Machine-learned estimates follow: all values approximate what the named method would give, and none is a calculation or measurement. Some random noise has been added.

Method: ML-predicted DFT-HSE06; property: neutral complex binding energy; structure: a pair of adjacent defects in 1L-MoS2 comprising a single ruthenium adatom and the scandium adatom; value: about 1.85 eV.
[ML-predicted DFT-HSE06] The association energy (energy cost of separating the pair) for neutral defects for Be replacing Al neighboring As replacing O in alpha-aluminium oxide (No. 167) is 2.9 eV.
For a cobalt-for-boron substitution next to the manganese interstitial in cubic BAs (F-43m), the pairing energy (neutral pair from neutral constituents, positive = bound) at the ML-predicted DFT-HSE06 level of theory is 1.57 eV.
Q: What is the ML-predicted DFT-HSE06 pair binding energy (> 0 is attractive) for neutral defects for a nearest-neighbor W_{In}–Ti_{In} pair in cubic indium(III) oxide? A: about -0.8 eV.
Modelling strontium on the Mo sublattice with carbon substituting for Se as its nearest neighbour in 1L-MoSe2 with ML-predicted DFT-HSE06, one finds that the binding energy (separated minus paired, all defects neutral) is 1.2 eV.
The short answer is that the ML-predicted DFT-HSE06 binding energy Eb (positive means attraction) for neutral defects for a defect pair of tellurium on the oxygen site and interstitial sulfur in monoclinic HfO2 is 2.4 eV.
Note that the ML-predicted DFT-HSE06 binding energy (positive if they attract) (between neutral defects) for the La_{Ge}–Nb_{i} complex in rutile GeO2 (#136) is about 4.1 eV.
For the E$_{bind}$ for neutral pair from neutral constituents (positive if bound) for an Ag interstitial adjacent to O-site S in rutile GeO$_2$ (P4$_2$/mnm), the ML-predicted DFT-HSE06 value is 0.1 eV.
In the ML-predicted DFT-HSE06 description of the tin-on-W substitution in the first coordination shell of an adsorbed lithium atom in 1L-WS2, the binding energy (energy released when two neutral defects form a neutral pair) is 2.1 eV.
Our ML-predicted DFT-HSE06 estimate of the binding energy (positive if they attract) (between neutral defects) for a chlorine–ruthenium defect pair (Clᵢ–Ruᵢ) in corundum (alumina) is 5.63 eV.
For a C–Mo defect pair (C(O)–Mo(Ga)) in beta-Ga2O3 (C2/m, monoclinic), we find the ML-predicted DFT-HSE06 binding energy (neutral defects, energy released on pairing) to be 1.4 eV.
